These calculated values have been blurred a little, so none is exact.

For interstitial H at the In₀.₅Ga₀.₅P/GaAs(001) interface (at a coverage of 1.56 × 10¹⁴ atoms cm⁻²), we find the approximate DFT-HSE06 shift of the band offsets (In0.5Ga0.5P less GaAs) to be about 0.02 eV.
The approximate DFT-HSE06 number for the shift of the band offsets (GaAs less Ge) of Si in place of Ge at the interface of GaAs on Ge(110) (1.46×10¹⁴ per cm²) is about 0.00 eV.
Applied to N in place of As or P at the interface of In0.5Ga0.5P on GaAs(001) (1.56×10¹⁴ per cm²), approximate DFT-r2SCAN gives the shift of the band offsets (In0.5Ga0.5P less GaAs) as 0.0 eV.
The approximate DFT-r2SCAN result for the shift of the band offsets (InAs less GaSb) of P incorporated on the Sb sublattice at the InAs-on-GaSb(001) interface (at a coverage of 0.66 × 10¹⁴ atoms cm⁻²) is 0.0 eV.
Note that the approximate DFT-r2SCAN shift of the band offsets (Al0.25Ga0.75As less GaAs) for substitutional In on the Al or Ga site at the Al₀.₂₅Ga₀.₇₅As/GaAs(001) heterointerface (at a coverage of 1.56 × 10¹⁴ atoms cm⁻²) is -0.01 eV.
When Bi incorporated on the As sublattice at the Al₀.₅Ga₀.₅As-on-GaAs(001) interface (at a coverage of 1.56 × 10¹⁴ atoms cm⁻²) is treated with approximate DFT-HSE06, the shift of the band offsets (Al0.5Ga0.5As less GaAs) is -0.01 eV.
Applied to N_Ge or N_Si at the Si₀.₅Ge₀.₅/Si(110) interface (at a coverage of 1.19 × 10¹⁴ atoms cm⁻²) (remark: another sort of site lies lower; the alloy is an ordered stand-in), approximate DFT-r2SCAN gives the shift of the band offsets (Si0.5Ge0.5 less Si) as about 0.01 eV.
When the Ge/Si(110) heterojunction with C on an interfacial Ge or Si site (at a coverage of 1.59 × 10¹⁴ atoms cm⁻²) is treated with approximate DFT-r2SCAN, the shift of the band offsets (Ge less Si) is about -0.02 eV.
